Estimates from a network trained on simulations for possibly hypothetical materials (not first-principles results):

According to ML-r2SCAN+rVV10, BeP<sub>2</sub>(11-1) with a CdTe(110) overlayer (remark: this method failed a lab check) has a work of separation of 0.5 J/m².
At the ML-r2SCAN+rVV10 level, AlGaN<sub>2</sub>(100) [wurtzite (11-20)] with a Sc<sub>2</sub>S<sub>3</sub>(001) overlayer (remark: this method failed a lab check) shows a work of separation of 1.5 J/m².
According to ML-r2SCAN+rVV10, BaGeO<sub>3</sub>(001) with a PtTe(0001) overlayer, coincidence cell 2 (remark: this method failed a lab check) has a work of separation of 0.3 J/m².
At the ML-r2SCAN+rVV10 level, TiRe(100) with a WC(10-10) overlayer (remark: this method failed a lab check) shows a work of separation of 6.1 J/m².
According to ML-r2SCAN+rVV10, Cd(0001) with a MgAg(110) overlayer (remark: this method failed a lab check) has a work of separation of 1.3 J/m².
At the ML-r2SCAN+rVV10 level, Pm-3n Nb3Ge(110) on Fd-3m Co3O4(110) (remark: this method failed a lab check) shows a work of separation of 4.6 J/m².
At the ML-r2SCAN+rVV10 level, LaH<sub>2</sub>(111) with a ZrRu(111) overlayer (remark: this method failed a lab check) shows a work of separation of 2.7 J/m².
At the ML-r2SCAN+rVV10 level, rhombohedral CuAlO<sub>2</sub>(01-12) with a CdTe(110) overlayer (remark: this method failed a lab check) shows a work of separation of 0.4 J/m².
According to ML-r2SCAN+rVV10, Ac(111) with a rhombohedral MoS<sub>2</sub>(0001) overlayer (remark: this method failed a lab check) has a work of separation of 1.5 J/m².
At the ML-r2SCAN+rVV10 level, Pm-3m NbRh3(100) on P4/nmm InBi(102) (remark: this method failed a lab check) shows a work of separation of 2.9 J/m².
According to ML-r2SCAN+rVV10, cubic GaN(110) with a ZrS<sub>2</sub>(0001) overlayer (remark: this method failed a lab check) has a work of separation of 0.4 J/m².
According to ML-r2SCAN+rVV10, AlGaN<sub>2</sub>(010) [wurtzite (10-10)] with a RhTe(10-11) overlayer, coincidence cell 2 (remark: this method failed a lab check) has a work of separation of 1.4 J/m².
According to ML-r2SCAN+rVV10, RbLaO<sub>2</sub>(0001) with a CaZn<sub>2</sub>P<sub>2</sub>(0001) overlayer (remark: this method failed a lab check) has a work of separation of 0.3 J/m².
At the ML-r2SCAN+rVV10 level, Fm-3m SrO(100) on R-3 ZnTiO3(10-14) (remark: this method failed a lab check) shows a work of separation of 0.8 J/m².
According to ML-r2SCAN+rVV10, ScSb(100) with a Mo<sub>3</sub>Ge(100) overlayer (remark: this method failed a lab check) has a work of separation of 2.3 J/m².
According to ML-r2SCAN+rVV10, W<sub>2</sub>C(010) with a NdCd(111) overlayer, coincidence cell 3 (remark: this method failed a lab check) has a work of separation of 3.7 J/m².
At the ML-r2SCAN+rVV10 level, Fm-3m Ar(111) on P42/nmc ZrO2(100), fit 2 (remark: this method failed a lab check) shows a work of separation of 0.2 J/m².
At the ML-r2SCAN+rVV10 level, La<sub>2</sub>GeI<sub>2</sub>(0001) with a Zr<sub>3</sub>GeO<sub>8</sub>(001) overlayer (remark: this method failed a lab check) shows a work of separation of 0.2 J/m².
At the ML-r2SCAN+rVV10 level, Ca<sub>3</sub>V<sub>2</sub>O<sub>8</sub>(100) with a cubic CdSe(110) overlayer (remark: this method failed a lab check) shows a work of separation of 0.7 J/m².
At the ML-r2SCAN+rVV10 level, HfN(100) with a NdSe(100) overlayer (remark: this method failed a lab check) shows a work of separation of 1.1 J/m².
At the ML-r2SCAN+rVV10 level, BaSnO<sub>3</sub>(100) with a TiTc(110) overlayer, coincidence cell 2 (remark: this method failed a lab check) shows a work of separation of 3.1 J/m².
At the ML-r2SCAN+rVV10 level, YN(100) with an AlInP<sub>2</sub>(100) [zincblende (110)] overlayer (remark: this method failed a lab check) shows a work of separation of 1.0 J/m².
According to ML-r2SCAN+rVV10, Pnma Co2Si(100) on R3m MoS2(0001), fit 2 (remark: this method failed a lab check) has a work of separation of 1.8 J/m².
At the ML-r2SCAN+rVV10 level, SrHfO<sub>3</sub>(001) with a Nd<sub>2</sub>O<sub>2</sub>Se(01-11) overlayer, coincidence cell 3 (remark: this method failed a lab check) shows a work of separation of 1.2 J/m².